Estimates for ideal, clean interfaces

[ML-predicted r2SCAN+rVV10] Cr5B3(101) on Cu(100): work of separation = 3.97 J/m²
[ML-predicted r2SCAN+rVV10] hexagonal NbN(10-11) on SrCN2(01-12) (remark: this method failed a lab check: work of separation): work of separation = 1.6 J/m²
[ML-predicted r2SCAN+rVV10] Mg(0001) on Pr2O2Te(103) (remark: this method failed a lab check: work of separation): work of separation = 0.79 J/m²
[ML-predicted r2SCAN+rVV10] TiSe2(0001) on SiSe2(010) (remark: this method failed a lab check: work of separation): work of separation = 0.23 J/m²
[ML-predicted r2SCAN+rVV10] bcc W(100) on Pm(0001): work of separation = 3.56 J/m²
[ML-predicted r2SCAN+rVV10] Rh(001)/WC-terminated W2C(110) stack (remark: this method has passed no lab check, and failed one on pairs that react): work of separation = 5.17 J/m²
[ML-predicted r2SCAN+rVV10] HfTe2(0001) on Pd2Si(10-10): work of separation = 0.93 J/m²
[ML-predicted r2SCAN+rVV10] Pd16S7(110) on Nb3Pt(110): work of separation = 4.55 J/m²